# Approximate values from a learned model

When amorphous Al96Zr4 oxynitride with 25% N is calculated with ML-r2SCAN with HSE06's shift (remark: a learned potential made the glass; this method failed a lab check), the predicted band gap energy by the Tauc method is 4.60 eV.

When a (101)-oriented surface of triclinic N$_{10}$H$_{13}$O$_{11}$Pr in P-1 (from the bulk band edges) is calculated with ML-DFT-HSE06 (remark: 4f levels left out), the ionization potential is 7.41 eV.

When Pmn21 Cu3AsS4(010) on P63/mmc MoTe2(0001) is calculated with ML-r2SCAN+rVV10 with HSE06 band edges, the valence-band edge of Cu$_{3}$AsS$_{4}$ above that of MoTe$_{2}$ is -0.22 eV.

We ran ML-r2SCAN+rVV10 on P-62m NaO(10-10) on F-43m SiC(110) (remark: this method failed a lab check) and found that its work of separation (WoS) is 2.39 J m-2.

We ran ML-DFT (LDA) on a (21-31)-oriented surface of rhombohedral Ti$_{2}$W$_{3}$Cr in R-3m and found that its work function Φ is 4.11 eV.

We ran ML-DFT-r2SCAN on Ir and Si on each other's sites in IrSi2 in Fm-3m (charge: 0) and found that its close anti-site pair energy is 2.21 eV.

When La vacancy (V$_\text{La}$) diffusion in trigonal lanthanum(III) oxide in P-3m1 (ion charge: 3, path: the easiest) is calculated with ML-r2SCAN on a learned potential's paths, the migration energy ΔE$_{m}$ is 2.17 eV.

We ran ML-DFT-r2SCAN on a dilute Sn impurity in face-centered cubic metallic rhodium and found that its solution energy E$_{sol}$ (elemental solute reference) is -0.70 eV.

When S-site Cl in trigonal yttrium oxide sulfide in P-3m1 is calculated with an ML model of the study of a defect (r2SCAN, against HSE06's band edges) (remark: further charges may be stable), the defect formation energy at mid-gap under the most favorable growth conditions is -1.10 eV.

When a (11-1)-oriented surface of monoclinic Ca$_{5}$Zr$_{2}$N$_{6}$ in C2/c is calculated with ML-r2SCAN+rVV10, the ionization potential is 2.84 eV.

When Ni$_{2}$P/AlAs(110) is calculated with ML-DFT-r2SCAN, the interface energy per unit area is 0.98 J m-2.

When a (10-1)-oriented surface of monoclinic NaCuBi$_{2}$O$_{6}$ in P2$_{1}$/c is calculated with an ML model of the study of adsorption in HSE06+D4 (starting from r2SCAN's structures), the S* adsorption energy ΔE$_{ads}$ (hybrid DFT, HSE06+D4) is -0.14 eV.

When a dilute In solute in Ti in Im-3m is calculated with ML-DFT-r2SCAN, the solution energy E$_{sol}$ (elemental solute reference) is -0.79 eV.

We ran ML-GW (G₀W₀@r2SCAN) on cubic germanium(IV) nitride in Fd-3m and found that its predicted band gap E$_{g}$ is 3.72 eV.

We ran ML-HSE06 + SOC on the junction between In$_{0.5625}$Al$_{0.4375}$As and In$_{0.5}$Al$_{0.4375}$Ga$_{0.0625}$As, pseudomorphic on InP(001) (remark: this method failed a lab check) and found that its valence-band edge of In$_{0.5625}$Al$_{0.4375}$As above that of In$_{0.5}$Al$_{0.4375}$Ga$_{0.0625}$As is 0.01 eV.

We ran ML-r2SCAN+rVV10 on Be(0001) on SiO2(110) (rutile structure) (remark: this method failed a lab check) and found that its interfacial cleavage energy is 0.79 J m-2.

When orthorhombic SrMgO$_{2}$ in Pnma is calculated with ML-DD-r2SCANH with spin-orbit coupling, the predicted band gap E$_{g}$ is 6.60 eV.

When C12H11ClN2O in P-1 is calculated with ML-r2SCAN+rVV10, the hole effective mass m$_{h}$* is 8.4 m0.

We ran ML-r2SCAN+rVV10 with HSE06 band edges on orthorhombic BaTiO$_{3}$(100) with a 1T'-MoTe$_{2}$(001) overlayer (remark: this method failed a lab check) and found that its electron injection barrier is 1.42 eV.

When hexagonal Mg$_{3}$Pt$_{5}$B in P-62m is calculated with ML-DFT-r2SCAN, the ΔE$_{f}$ is -0.72 eV/atom.

We ran ML-r2SCAN+D3 on amorphous As$_{23}$Te$_{65}$Se$_{12}$ (remark: a learned potential made the glass) and found that its predicted E$_{g}$ (without band tails) is 0.99 eV.

When Ti$_{3}$Cu on an amorphous HfO$_{2}$ substrate, with 2 O/nm² at the interface is calculated with ML-DFT-r2SCAN (remark: a learned potential made the glass; this method failed a lab check), the effective work function (EWF) is 3.64 eV.

We ran ML-r2SCAN+rVV10 with HSE06 band edges on tetragonal LaOBr(001) grown on orthorhombic Ag$_{2}$SiO$_{3}$(010), coincidence cell 2 and found that its valence-band edge of LaOBr above that of Ag$_{2}$SiO$_{3}$ is -1.45 eV.

When a (0001)-oriented surface of rhombohedral CaYAlGeTe$_{2}$ in R-3m is calculated with ML-r2SCAN+rVV10, the ionization potential is 5.84 eV.

When orthorhombic Y$_{2}$Co$_{5}$Pt$_{4}$ in Fmmm is calculated with ML-DFT-r2SCAN, the modulus of elasticity in shear is 60 GPa.

We ran ML-DFT-HSE06 on a native In interstitial in monoclinic indium tantalate in P2/c (remark: further charges may be stable) and found that its donor level (+/0) above E$_{v}$ is 4.72 eV.

When trigonal Pd$_{3}$Sb$_{2}$S$_{6}$ in P-3m1 is calculated with ML-r2SCAN+rVV10, the B$_{0}$ is 41.5 GPa.

When a dilute Ru impurity in cubic indium in P4$_{1}$32 is calculated with ML-DFT-r2SCAN, the solution energy E$_{sol}$ (elemental solute reference) is 1.03 eV.

We ran ML-DFT-r2SCAN on tetragonal LaGaCuGe$_{2}$BIr in I-4m2 and found that its modulus of elasticity in shear is 60 GPa.

When K(110) deposited on berlinite-type GaPO$_{4}$(01−12) is calculated with ML-r2SCAN+rVV10 (remark: this method failed a lab check), the interfacial cleavage energy is 1.24 J m-2.

We ran ML-r2SCAN+rVV10 on cubic CrN(100) on a tetragonal ThOTe(001) substrate (remark: this method failed a lab check) and found that its work of separation (WoS) is 0.59 J m-2.

When a (013)-oriented surface of orthorhombic chromium(II) orthosilicate in Fddd is calculated with ML-r2SCAN+rVV10, the ionization potential is 4.76 eV.